Estimates from a network trained on simulations for possibly hypothetical materials (not first-principles results)

| Compound | Space group | Case | Functional | Remark | Result |
|---|---|---|---|---|---|
| Fm-3m ScS(100) on I-42m Cu2HgGeS4(110) | - | - | ML-r2SCAN+rVV10 with HSE06 band edges | this method failed a lab check | barrier height Φ_Bn 0.34 eV |
| Ga2Co3Ge3P6O27 | Cc | - | ML-DFT-HSE06 | - | optical permittivity ε_opt 2.91 |
| K2Mo2O7 | C2/m | - | ML-r2SCAN+rVV10 | - | hole effective mass 6.3 m₀ |
| orthorhombic MgCo2Mn2O8 | Imm2 | - | ML-DD-r2SCANH with spin-orbit coupling | - | estimated energy gap 3.10 eV |
| trigonal Ti2SnPt2Pb | P3m1 | - | ML-DFT-r2SCAN | - | formation energy per atom -0.73 eV per atom |
| cubic Ni5Sb | Fm-3m | - | ML-DFT-r2SCAN | - | formation energy per atom -0.01 eV per atom |
| monoclinic Si(TeO3)2 | P2_1/c | (011)-oriented surface | an ML model of the study of adsorption in HSE06 (starting from r2SCAN's structures) | - | HSE06 adsorption energy of H 0.50 eV |
| hexagonal manganese dioxide (MnO2) | P-6m2 | (11-22)-oriented surface | ML-DFT-r2SCAN | - | E_vac − E_VBM 6.98 eV |
| Ba4As2O(001)/Mo2C(010) stack | - | - | ML-r2SCAN+rVV10 | this method failed a lab check | interfacial work of separation 1.83 J/m² |
| Sn(100)/CdF2(110) Schottky contact, lattice match 3 | - | - | ML-r2SCAN+rVV10 with HSE06 band edges | this method failed a lab check | barrier height Φ_Bn 0.46 eV |
| rhombohedral Y6MoO12 | R-3 | interstitial nitrogen atom (N_i), at the chemical potential limit most favorable to the defect | ML-r2SCAN with HSE06 band edges | further charges may be stable | formation energy with the Fermi level at midgap 4.39 eV |
| tetragonal indium arsenate (InAsO4) | I4_1md | (310)-oriented surface | ML-DFT-r2SCAN | - | specific surface energy 0.73 J/m² |
| tetragonal La2SeO6 | P4_2/mnm | - | ML-DFT-r2SCAN | - | estimated energy gap 2.64 eV |
| a-SiO2/NbO_x/a-HfO2 (3.6×10¹⁴ Nb atoms/cm² in the interlayer) | - | - | ML-DFT-r2SCAN | a learned potential made the glass; this method failed a lab check; the HfO2 is largely crystalline | change in threshold voltage -0.238 V |
| trigonal Cr2O | P-31m | (0001)-oriented surface | ML-DFT-r2SCAN | - | work function φ 4.74 eV |
| Mn3ZnCr3FeRh4 | P4/mmm | - | ML-DFT-PBEsol | - | estimated energy gap 0.00 eV |